triclinic copper selenate (P-1); ML-r²SCAN+U+rVV10; shear modulus of elasticity 23.2 GPa
hexagonal Ge₃As₂O₉ (P6₃/m); ML-r²SCAN+rVV10; shear modulus of elasticity 22.2 GPa